Crystal & Theory & Remark & Electron barrier from the first layer into the second layer [eV] \\
\hline
Al0.875Ga0.125Sb/In0.0625Al0.9375Sb heterojunction, (001) orientation, at the in-plane lattice constant of In0.75Al0.25As & ML-HSE06 with spin–orbit coupling & this method failed a lab check & -0.03 \\